Formula & Space group & Case & Method & Remark & Result \\
\hline
Mg2Al12SnSe14S7 & Cc & - & ML-r2SCAN+D4 & - & ΔE_f -1.10 eV/atom \\
Ca3Ta2Sb6Rh9Au4 & P-3m1 & (0001) surface & ML-DFT (PBEsol) & - & vacuum work function 4.35 eV \\
ScZrSi₃Cl(001) slab & Cmcm & - & ML-DFT (PBEsol) & - & vacuum work function 4.28 eV \\
CaMgI₄O₁₂ & P1 & - & ML-r2SCAN+U & - & ΔE_f -1.11 eV/atom \\
Cs₃MgCl₅ & P-1 & - & ML-r2SCAN+U+rVV10 & - & m_h 7.5 m_e \\
monolayer ZrS2 on ZrC(100) & - & - & ML-r2SCAN+rVV10 with HSE06 band edges & this method failed a lab check & barrier height Φ_Bn 0.27 eV \\
Au₃Ga on an a-ZrO₂ substrate & - & - & ML-r2SCAN meta-GGA & a learned potential made the glass; this method failed a lab check & EWF 4.30 eV \\
SrMn₄Zn₂Ir₂O₁₆(001) slab & P-4m2 & - & ML-r2SCAN meta-GGA & - & vacuum work function 5.06 eV \\
BaSrIr3Si3 & P4/nmm & (001) surface & ML-r2SCAN+rVV10 & - & γ_surf 0.40 J m⁻² \\
AlIn2SnRh4 & R-3m & - & ML-r2SCAN meta-GGA & - & bulk modulus B 176 GPa \\
LaAu₃(021) slab & Pmmn & - & ML-r2SCAN meta-GGA & - & γ_surf 0.79 J m⁻² \\
NaTaW₃O₁₂ & C2/c & interstitial sodium, at the chemical potential limit most favorable to the defect & ML-r2SCAN with HSE06 band edges & further charges may be stable & midgap formation energy -1.02 eV \\
Ni2Rh3Pt & C2/m & - & ML-HSE06 hybrid DFT & - & estimated band gap 0.00 eV \\
Sr24MoSb7Te48 & Cm & - & ML-r2SCAN+rVV10 & - & shear modulus 13.2 GPa \\
Fr₃Cs₃KCaCl₉ & P-1 & - & ML-r2SCAN+rVV10 & - & effective mass of electrons 0.41 m_e \\
AsBrF₂ & Ama2 & - & ML-HSEsol & - & ε_∞ 2.64 \\
ZrAgSe homobilayer & - & - & ML-r2SCAN+rVV10 & this method failed a lab check & separation energy per unit area 0.421 J m⁻² \\
Ba₂GaGeN & P2₁/m & substitutional potassium impurity at the barium site, at the chemical potential limit most favorable to the defect & ML-r2SCAN+rVV10 with HSE06 band edges & further charges may be stable & midgap formation energy 0.74 eV \\
tetragonal caesium lead iodide(110) slab & - & from the bulk band edges & ML-r2SCAN+rVV10 & - & ionization energy 5.35 eV \\
orthorhombic Sr₃GeO (010) on cubic BeSe (110) & - & - & ML-r2SCAN+rVV10 with HSE06 band edges & - & hole barrier from the film into the substrate 2.79 eV \\
TiWGe₂(010) slab & P2 & - & ML-r2SCAN+rVV10 & - & γ_surf 1.88 J m⁻² \\
CaNp₆Fe₂As₃S₉ & P2/m & neutral calcium-site vacancy, calcium chemical potential at its upper limit & ML-r2SCAN meta-GGA & - & formation enthalpy 4.68 eV \\
CuNi₁₂Ag₂S₈O₁₆ & F-43m & - & ML-r2SCAN meta-GGA & without LO-TO splitting & top zone-centre optical mode 767 cm⁻¹ \\
amorphous B₇In₁₃Zr₈₀ alloy & - & - & ML-r2SCAN meta-GGA & a learned potential made the glass; the modulus is about 15% above a fully relaxed glass's & modulus of elasticity 74 GPa \\
amorphous Ge48As12Sb3Te37 & - & - & ML-r2SCAN+rVV10 & a learned potential made the glass & density 5.43 g/cm^3 \\
CaGe₂P₂ & P4₂mc & germanium-site vacancy & ML-r2SCAN with HSE06 band edges & further charges may be stable & trap level E_t − E_v (0/+) 0.11 eV \\
monoclinic Y₂MoO₆ (100) on top of orthorhombic Te₂SO₇ (010) & - & - & ML-r2SCAN+rVV10 & this method failed a lab check & work of separation per unit area 0.38 J m⁻² \\
ZnIn2Te4 & P-42m & Zn vacancy & ML-r2SCAN+rVV10 with HSE06 band edges & further charges may be stable & trap level E_t − E_v (0/+) 0.09 eV \\
a-SiSrYOxNy (Si:Sr:Y = 63:30:7, O:N = 80:20) & - & - & an ML model of a learned potential & - & density 3.39 g/cm^3 \\
MgZnSi₂AsP₃ & P-1 & - & ML-GW (G0W0 from r2SCAN) & - & estimated band gap 2.10 eV \\
BaY₂Si₃O₁₀(013) slab & P2₁/m & - & ML-r2SCAN meta-GGA & - & γ_surf 1.07 J m⁻² \\
WZr₃N₄(100) slab & Pm-3m & - & ML-r2SCAN meta-GGA & - & γ_surf 1.43 J m⁻² \\